Formula, Space group, Theory, Result
MoF4, P21/c, ML-hybrid DFT (HSE06), high-frequency dielectric constant ε_∞ 2.7
zinc aluminum fluoride ZnAlF3, #194, "ML-HSE06, on the structure from r²SCAN", high-frequency dielectric constant (HSE06) 2.8
NaCd2AlSe4, Pmn21, ML-DFT (r2SCAN), high-frequency dielectric constant ε_∞ 5.1
Ca3Mg2Mn(CO3)6, P-1, ML-hybrid DFT (HSE06), high-frequency dielectric constant ε_∞ 2.7
cobalt iron fluoride CoFeF5, #15, ML-r²SCAN+U and HSE06, high-frequency dielectric constant ε_∞ 2.5
RuNbO3N, #29, ML-hybrid DFT (HSE06), high-frequency dielectric constant ε_∞ 10
Nb2B3AsO12, #4, ML-DFT (r2SCAN), high-frequency dielectric constant ε_∞ 3.9
GeHf2Se6, #9, ML-hybrid DFT (HSE06), high-frequency dielectric constant ε_∞ 8.0